# Output of a DFT surrogate (not simulated directly)

[ML-r²SCAN+rVV10 shifted to the HSE06 gap] Cd2ZnTe3 (No. 44): n(0) = 2.70
[ML-r2SCAN meta-GGA] LaCoIrO6 (No. 163): ΔE to next VB (same spin) = 0.003 eV
[ML-r²SCAN+rVV10 shifted to the HSE06 gap] SnSbS2Cl (No. 4): theoretical maximum power conversion efficiency of a 0.5 μm thick solar cell from direct absorption = 16.8 %
[ML-r2SCAN meta-GGA] SeIr2In2 (I4/mmm): visible light transmission (VLT) through a 10 nm film = 29.6 %
[ML-r²SCAN with HSE06 band edges] AgZn2GaO4 (No. 121), H interstitial (remark: further charges may be stable): (+/0) defect level below the bottom of the conduction band = 0.02 eV
[ML-r2SCAN meta-GGA] Rh9Co17Al6 (No. 225): volume = 12.4 Å^3/atom
[ML-r2SCAN meta-GGA] SmLuO3 (No. 62): lattice vibrational free energy at 200 K = 38.4 meV/atom
[ML-r²SCAN+rVV10 shifted to the HSE06 gap] C14H22Cu3O16S2 (No. 2): optical constant n at 589 nm = 1.73
[ML-r2SCAN meta-GGA] YGe3 (No. 63): B = 78 GPa
[ML-r²SCAN+rVV10 and r²SCAN] Na3PAs6Se12 (No. 147): m*_pol (electron) = 0.86 m_0
[ML-r2SCAN meta-GGA] YScAu4Zn2 (No. 166): imaginary part of the dielectric function at 633 nm = 9.5
[ML-r2SCAN meta-GGA] AuTa7O19 (No. 5): width of the largest phonon bandgap = 22 1/cm